Properties predicted by machine learning:

At the ML-r2SCAN on a learned potential's paths level, vacancy-mediated calcium self-diffusion in calcium chromate in P21/c, #14 (ion charge: 2, path: the easiest) shows an E_mig of 1.6 eV.
According to ML-r2SCAN on a learned potential's paths, calcium interstitial migration in Hg7TcCu7CdCa8 in Pmm2, #25 (path: the easiest) has an E_mig of 0.4 eV.
According to ML-r2SCAN on a learned potential's paths, vacancy-mediated strontium self-diffusion in Cd3Sr4Si5 in P63/mmc, #194 (path: the easiest) has an E_mig of 1.2 eV.
According to ML-r2SCAN on a learned potential's paths, vacancy-mediated gallium self-diffusion in Ga2Y7S2 in Imm2, #44 (path: the easiest) has an E_mig of 2.1 eV.
At the ML-HSE06 on a learned potential's paths level, vacancy-mediated oxygen self-diffusion in cobalt(II) sulfate in Cmcm, #63 (ion charge: -2, path: the easiest) shows an E_mig of 1.0 eV.
At the ML-HSE06 on a learned potential's paths level, gallium interstitial migration in Ga5Al4Sb2As7 in I-42d, #122 (ion charge: 3, path: the easiest) shows an E_mig of 0.8 eV.
According to ML-r2SCAN on a learned potential's paths, vacancy-mediated boron self-diffusion in ReLa3B7 in Cmcm, #63 (path: the easiest) has an E_mig of 2.7 eV.
According to ML-HSE06 on a learned potential's paths, vacancy-mediated calcium self-diffusion in CaCrO5As in P212121, #19 (ion charge: 2, path: the easiest) has an E_mig of 1.9 eV.
At the ML-r2SCAN+U on a learned potential's paths level, oxygen interstitial migration in B2Mn2O7 in Fd-3m, #227 (path: the easiest) shows an E_mig of 0.9 eV.
According to ML-r2SCAN on a learned potential's paths, vacancy-mediated ruthenium self-diffusion in SnRu5Ti4 in P4/mmm, #123 (path: the easiest) has an E_mig of 3.3 eV.
According to ML-r2SCAN on a learned potential's paths, vacancy-mediated boron self-diffusion in Mn2B7 in P2/m, #10 (path: the easiest) has an E_mig of 1.1 eV.
At the ML-r2SCAN on a learned potential's paths level, vacancy-mediated platinum self-diffusion in Pt4Pd5Mg4 in I4/m, #87 (path: the easiest) shows an E_mig of 1.6 eV.
According to ML-r2SCAN on a learned potential's paths, gallium interstitial migration in GaInP2 in P-4m2, #115 (ion charge: 3, path: the easiest) has an E_mig of 1.1 eV.
At the ML-HSE06 on a learned potential's paths level, fluorine interstitial migration in Ga2Ba6N6H3F in P-1, #2 (ion charge: -1, path: the easiest) shows an E_mig of 0.6 eV.
At the ML-HSE06 on a learned potential's paths level, vacancy-mediated oxygen self-diffusion in ScTaO4 in P-4m2, #115 (ion charge: -2, path: the easiest) shows an E_mig of 0.6 eV.
According to ML-r2SCAN on a learned potential's paths, gallium interstitial migration in AlGaSi2Se2 in P-3m1, #164 (ion charge: 2, path: the easiest) has an E_mig of 0.5 eV.